Estimates, from a fitted model

compound | ML-estimated Debye temperature Θ_D [K]
Fe1.63Co0.37 is 450
AgTe₂ is 167
Ni₂TiTe₂C is 246
Au₂Mg is 188
FeLa₄Ge₆ is 269
YPdAs2 is 277
Pr₄Dy₃Cu₄ is 157
Pt₇Re₃ is 341
Ag₃Ni₃Te₄ is 176
TaGeRu2 is 361
VCo₂ is 463
K₀.₉₅Ni₀.₉₃Fe₀.₉₃Se₂ is 194
Ni₂ZrCdN₂ is 380
NbPIr is 335
TbCu₂.₀₂Ga₉.₉₈ is 306
GdO is 366